Machine-learning estimates, not calculations

estimated r²SCAN+rVV10 predicts that P63/mmc Sr(0001) on I4/mcm CuAl2(101) has an ideal work of separation of 1.75 J/m².
estimated r²SCAN+rVV10 gives the orthorhombic YSi(111)/monoclinic Y<sub>2</sub>GeO<sub>5</sub>(20-1) interface (remark: this method failed a lab check: work of separation) an ideal work of separation of 1.36 J/m².